According to ML-r2SCAN meta-GGA, La3Sn7 on β-Ga2O3(100) has an interface energy E_int of -1.8 J m-2. According to ML-r2SCAN+rVV10, C12H18AgN5O3S (space group Pmn2_1) (temperature: 300) has a lattice contribution to the thermal conductivity at 300 K (directional average, single isotope per element, r2SCAN + BTE) of 1.0 W m⁻¹ K⁻¹. According to ML-r2SCAN meta-GGA, Y2VTcP2O12 (space group P2_1/m) has a formation enthalpy of -2.8 eV per atom. At the ML-r2SCAN meta-GGA level, the (110) surface of calcium zinc antimonide Ca2ZnSb2 (space group I-42d) (from the bulk band edges) shows an ionisation energy of 3.5 eV. At the ML-r2SCAN, quasi-harmonic to first order level, the hafnium zirconium nitride HfZr4N6 (space group Cmcm) shows a r²SCAN orientation-averaged coefficient of linear thermal expansion at 300 K of 7 ×10⁻⁶ K⁻¹. At the ML-r2SCAN meta-GGA level, the (210) surface of FeCo2Sn3 intermetallic (space group F-43m) shows an E_surf of 1.0 J m-2. At the ML-r2SCAN meta-GGA level, SbSr on amorphous SiO2 (remark: a learned potential made the glass; this method failed a lab check) shows an effective workfunction Φ_eff of 3.1 eV. At the ML-HSE06 with spin-orbit coupling level, Fe3As3RhAu6 (space group Fd-3m) shows a predicted E_g of 0.0 eV.